Estimates, from a fitted model

# ML-estimated bulk modulus [GPa]; ML-estimated volume per atom V₀ [Å³ per atom]
Tm₂Mg₃Ti₂Sb₆O₁₉ | 79 13.9
Mn₀.₇Fe₀.₃Se | 46.4 23
Ti₄Co [R-3m, no. 166] | 124 15.7
Ni0.05Pt0.95Te | 77 22
Mg₀.₁₄₅₈Mn₂.₂₈₄₂Fe₀.₄₇Pb₀.₁₂Al₁.₉₈Si₃O₁₂ | 174 10.0
La₂O₄SSi | 106 15.8
Mn₃P₂Se₈ | 34.5 24
Mn₂I | 32.8 23
Al₀.₇₅La₀.₂₅O | 130 12.9
BaCe₀.₉Y₀.₁Se₂.₉₂₅ | 48.1 30
ordered SnTe₀.₅S₀.₅ | 35.4 28
SrCd₂Bi₂ | 38.8 31
CsSn₂I₅ | 12.0 42
Ba₀.₆La₀.₄FeO₂.₈₃₃ | 141 12.9
GaB2SbO6 | 57 11.5
SnSiS | 50.0 22
WAl₄ | 127 15.7
chalcopyrite MgSnP₂ | 63 25
Fe₁.₉₁SiMn₀.₀₉O₄ | 143 10.9
Al2Si0.935O5.3F0.7H0.408 | 163 9.4
NdCo₂OF₅ | 92 12.5
LaGa0.54Mn0.46O3 | 162 12.1
Mg₀.₈Zn₀.₂Sb | 44.0 27
TbCuSn2 | 77 22